| Formula | Symmetry | Functional | k-linear spin-splitting coefficient of the valence band [eV Å] |
|---|---|---|---|
| SrLaSnF8 | R-3 | ML-r2SCAN+SOC | 0.0000 |
| K2CaPa2S7 | I4/mmm | ML-r2SCAN+SOC | 0.0000 |
| Na3Al2H9 | P63/mmc | ML-r2SCAN+SOC | 0.0000 |
| Ca3Sb4O13 | C2/c | ML-r2SCAN+SOC | 0.0000 |
| Li4Hg3PbI8Br4 | Cmcm | ML-r2SCAN+SOC | 0.0000 |
| Na3LiOs2O6 | C2/m | ML-r2SCAN+SOC | 0.0000 |
| TaRe6Ge3I2O19 | P2 | ML-r2SCAN+SOC | 0.1472 |
| NaNiPaTe3 | Cmcm | ML-r2SCAN+SOC | 0.0000 |